# Neural-network predictions for possibly hypothetical materials

[ML-r2SCAN+rVV10 with HSE06 band edges] 1L-GeSe contacted by ZrSiS (remark: this method failed a lab check): n-type Schottky barrier height = 1.45 eV
[ML-r2SCAN+rVV10 with HSE06 band edges] 1L-arsenene contacted by Pt(110) (remark: this method failed a lab check): n-type Schottky barrier height = 0.88 eV
[ML-r2SCAN+rVV10 with HSE06 band edges] 1L-arsenene contacted by TiC(100) (remark: this method failed a lab check): n-type Schottky barrier height = 0.71 eV
[ML-r2SCAN+rVV10 with HSE06 band edges] monolayer Sb2Te3 on Pb(100) (remark: this method failed a lab check): n-type Schottky barrier height = -0.22 eV
[ML-r2SCAN+rVV10 with HSE06 band edges] 1L-SnSe₂ contacted by TiTe₂ (remark: this method failed a lab check): n-type Schottky barrier height = 0.21 eV
[ML-r2SCAN+rVV10 with HSE06 band edges] monolayer WSi2N4 on VN(100) (remark: this method failed a lab check): n-type Schottky barrier height = 0.68 eV
[ML-r2SCAN+rVV10 with HSE06 band edges] 1L-SnO contacted by Au(111) (remark: this method failed a lab check): n-type Schottky barrier height = 1.49 eV
[ML-r2SCAN+rVV10 with HSE06 band edges] monolayer MoSSe (Se side down) on Au(100) (remark: this method failed a lab check): n-type Schottky barrier height = 0.94 eV
[ML-r2SCAN+rVV10 with HSE06 band edges] 1L-ZrNCl contacted by TiS₂ (remark: this method failed a lab check): n-type Schottky barrier height = 1.37 eV
[ML-r2SCAN+rVV10 with HSE06 band edges] 1L-PbI₂ contacted by Ag(100) (remark: this method failed a lab check): n-type Schottky barrier height = -0.25 eV
[ML-r2SCAN+rVV10 with HSE06 band edges] monolayer ZrS2 on Ir(111) (remark: this method failed a lab check): n-type Schottky barrier height = 0.67 eV
[ML-r2SCAN+rVV10 with HSE06 band edges] 1L-GaS contacted by CoSi₂(111) (remark: this method failed a lab check): n-type Schottky barrier height = 1.58 eV
[ML-r2SCAN+rVV10 with HSE06 band edges] 1L-PdSe₂ contacted by NiTe₂ (remark: this method failed a lab check): n-type Schottky barrier height = 0.92 eV
[ML-r2SCAN+rVV10 with HSE06 band edges] monolayer α-In2Se3 (octahedral In down) on graphite (remark: this method failed a lab check): n-type Schottky barrier height = -0.17 eV
[ML-r2SCAN+rVV10 with HSE06 band edges] 1L-SnSe₂ contacted by NbS₂ (remark: this method failed a lab check): n-type Schottky barrier height = 0.98 eV
[ML-r2SCAN+rVV10 with HSE06 band edges] 1L-PtS₂ contacted by As(011̄2) (remark: this method failed a lab check): n-type Schottky barrier height = 0.59 eV